# Approximate values from a learned model for possibly hypothetical materials

| Crystal | Space group | System | Functional | Remark | Result |
|---|---|---|---|---|---|
| CoPt(001)/BaSnO3(100), coincidence cell 2 | - | - | ML-r2SCAN+rVV10 with HSE06 band edges | this method failed a lab check | p-type Schottky barrier 2.86 eV |
| barium neodymium iron oxide (Ba6Nd2Fe4O15) | Cc | - | ML-r2SCAN+U | 4f moments left out | lowest energy among non-FM spin configurations, referenced to FM -79 meV per magnetic atom |
| ordered MgSe0.5S0.5 | P3m1 | - | ML-r2SCAN+rVV10 and r2SCAN | - | electron–LO-phonon coupling constant αe 0.79 |
| Pr2Ni2Tl | Immm | - | ML-DFT (r2SCAN) | - | root-mean-square Fermi velocity 3.86 ×10⁵ m/s |
| hafnium sulfide (Hf5S8) | C2/m | - | ML-DFT (r2SCAN) | - | stiffness coefficient c44 52.7 GPa |
| C10H11CdNO8 | P-1 | - | ML-r2SCAN+rVV10 | - | stiffness coefficient c66 11.6 GPa |
| platinum aluminum telluride (PtAl2Te) | R-3m | - | ML-r2SCAN+rVV10 | - | mean ε2 over 800–2500 nm (interband only, no Drude term) 11.5 |
| intermetallic Y3Co2ZnIn3 | P-62m | - | ML-DFT (r2SCAN) | - | ωp,min 2.09 eV |
| lithium niobium vanadium oxide (LiNb2V2O7) | P-1 | - | ML-PBEsol+U | - | R (below Eg) 0.256 |
| intermetallic Sc3CuRh2 | P4/mmm | - | ML-DFT (r2SCAN) | - | maximum ρλ over the transport axes 14.1 ×10⁻¹⁶ Ω m² |
| C5H10F2P2 | P-1 | - | ML-hybrid DFT (HSE06) | - | predicted min. direct gap 5.77 eV |
| Ca2Ge5N8 | Pmn21 | - | ML-DFT (r2SCAN) | - | longitudinal e_max 0.33 C m⁻² |
| barium strontium gold oxide (Ba4SrAu2O8) | I4/mmm | - | ML-r2SCAN shifted to the HSE06 gap | - | predicted excess of the optical onset over the energy gap 0.917 eV |
| ScGe4S8 | R-3m | - | ML-DFT (r2SCAN) | - | fraction of daylight transmitted by a 10-nm-thick film 56.6 % |
| BaNiVO(PO4)2 | Pnma | - | ML-r2SCAN+U | - | CB1–CB2 separation within the CBM spin channel 0.00 eV |
| Ti5Cu6Ir4Pd4 | P4/mmm | - | ML-DFT (r2SCAN) | - | stiffness coefficient c44 109.6 GPa |
| Ag2BeSnSe4 | I-4 | - | ML-DFT (r2SCAN) | - | k²_max (thickness-shear mode) 3.6 % |
| TiZr2Cu4Ge4 | Imm2 | - | ML-DFT (r2SCAN) | - | L* (CIELAB colour) 76.8 |
| intermetallic PrPtZn | F-43m | - | ML-DFT (r2SCAN) | - | imaginary dielectric function ε2 (interband only) at 2 eV 11.7 |
| magnesium nickel oxide (Mg4NiO5) | I-4 | 300 K | ML-r2SCAN+rVV10 | - | κ-weighted median phonon relaxation time 23.8 ps |
| yttrium silver bromide (Y4AgBr5) | C2/m | - | ML-r2SCAN+rVV10 | - | width of the hyperbolic frequency range 0.291 eV |
| MgCdSnSe4 | I-4 | - | ML-r2SCAN+rVV10 | - | Poisson's ratio 0.304 |
| zirconium selenide (ZrSe4) | P4/mcc | - | ML-DFT (r2SCAN) | - | stiffness coefficient c13 18 GPa |
| ordered K1.75Rb0.25Ba2SnSe5 | C2/c | - | ML-DFT (r2SCAN) | - | crystal density 4.27 g/cm³ |
| Ba2AlGeP | Aem2 | - | ML-DFT (r2SCAN) | - | volume 32.0 Å³ per atom |
| P6/mmm YCu5(0001) on P-3m1 MgCl2(0001) | - | - | ML-r2SCAN+rVV10 | - | shortest distance across the interface 2.94 Å |
| Ag3Sb4Te8 | P2/m | - | ML-DFT (r2SCAN) | - | real dielectric function ε1(633 nm) 0.3 |
| indium cobalt copper germanide (In16Co3Cu9Ge4) | Cm | - | ML-DFT (r2SCAN) | - | Debye temperature 268 K |
| sodium oxide (Na2O) | P42/mnm | - | ML-DFT (r2SCAN) | - | electron polaron mass 0.58 mₑ |
| δ-AlO(OH) | Pmn21 | - | ML-DFT (r2SCAN) | - | splitting between the lowest and second-lowest conduction bands 2.62 eV |
| cesium rubidium lanthanum fluoride (Cs2RbLaF6) | P21/c | - | ML-r2SCAN with spin–orbit coupling | - | linear spin-splitting coefficient for holes 0.0000 eV Å |
| Ra2CaCo2HgO6 | P4/mmm | - | ML-r2SCAN shifted to the HSE06 gap | - | birefringence at a wavelength of 589 nm 0.184 |